Predictions of a model fitted to DFT for known or invented materials.

[ML-DFT (r2SCAN)] Ru solute in Co at 750 K: ΔG_seg at grain boundaries = -0.23 eV
[ML-DFT (r2SCAN)] La solute in Ti at 700 K: ΔG_seg at grain boundaries = -0.43 eV